# Surrogate-model predictions for possibly hypothetical materials (not first-principles results)

amorphous La0.38Ta0.31Hf0.31O1.287N0.452 by ML-r2SCAN with HSE06's shift (remark: a learned potential made the glass; this method failed a lab check) → predicted Tauc band gap 3.70 eV
amorphous (SiO2)0.859(B2O3)0.087(SrO)0.054 by ML-r2SCAN with HSE06's shift (remark: a learned potential made the glass; this method failed a lab check) → predicted Tauc band gap 7.50 eV